ML-r2SCAN+rVV10 predicts that Sr(AsH3)2Br2 (space group Cm) has an energy separation between the two lowest conduction bands of 0.53 eV. ML-r2SCAN+rVV10 predicts that the sodium silver bromide NaAgBr2 (space group P-4m2) has an energy separation between the two lowest conduction bands of 3.02 eV.